Estimates, from a fitted model

# ML-estimated transverse sound speed [km/s]; ML-estimated microhardness [GPa]; ML-estimated melting point [K]
F2 | 1.38, 0.52, 78
YSbMn | 2.51, 3.62, 1700
Cu2Ge0.87In0.13S3 | 2.58, 3.30, 1100
Te3GeAs | 1.66, 1.28, 700
La2Se2O | 2.29, 3.54, 1900
Hf2AlC0.56N0.44 | 3.33, 5.5, 2500
Cu0.85Cr0.15 | 2.42, 2.61, 1200
Cd0.974Cu0.026 (P63/mmc) | 1.50, 0.456, 570
K8Zn15.16Cu2.84Sb28 | 1.93, 2.14, 860